{"formula": "Sc2Pb4Bi3O2", "sg": "I4/mmm", "xc": "ML-r2SCAN+rVV10", "shear modulus μ [GPa]": 16}
{"formula": "K8 P24 Pd35 Tm5", "sg": "R-3", "xc": "ML-r2SCAN", "bulk resistivity at room temperature [uOhm cm]": 103}
{"formula": "Ca5 O2 Y2 (110) surface", "sg": "Ima2", "xc": "ML-r2SCAN", "surface energy per unit area [J m⁻²]": 0.6}
{"formula": "Cu3NbTe4", "sg": "P-43m", "case": "Mg on Cu's site, in the growth that favours it most", "xc": "ML-r2SCAN+rVV10 with HSE06 band edges", "remark": "further charges may be stable", "defect formation energy with EF halfway between the VBM and CBM [eV]": 1.2}